Estimates, from a fitted model

Near room temperature, the ML-estimated band-gap energy of Hg$_{2.05}$Cd$_{0.95}$AsS$_{4}$Cl is 2.18 eV. Near room temperature, the ML-estimated band-gap energy of K2SiAs2 is 1.58 eV. Near room temperature, the ML-estimated band-gap energy of CsSn$_{0.63}$W$_{1.37}$O$_{6}$ is 3.62 eV. Near room temperature, the ML-estimated band-gap energy of NaCl$_{0.94}$Br$_{0.06}$ is 8.07 eV. Near room temperature, the ML-estimated band-gap energy of Na$_{0.09}$InCu$_{0.36}$Ag$_{0.5}$Te$_{2}$ is 0.94 eV. Near room temperature, the ML-estimated band-gap energy of Hg3 Nd2 S8 Zr1 is 1.96 eV. Near room temperature, the ML-estimated band-gap energy of Ho$_{3}$Ga$_{0.99}$Al$_{0.01}$S$_{6}$ is 2.78 eV. Near room temperature, the ML-estimated band-gap energy of MnCr$_{0.03}$Al$_{1.97}$O$_{4}$ (space group #227) is 4.82 eV. Near room temperature, the ML-estimated band-gap energy of HgSe$_{0.3}$S$_{0.7}$ (space group #154) is 1.73 eV. Near room temperature, the ML-estimated band-gap energy of Tb2Se1.8S0.2O7 is 5.06 eV. Near room temperature, the ML-estimated band-gap energy of Mg$_{1.07}$Ga$_{1.86}$Bi$_{0.08}$O$_{4}$ is 3.82 eV. Near room temperature, the ML-estimated band-gap energy of Bi$_{1.9}$Sb$_{0.1}$S$_{3}$ is 1.14 eV.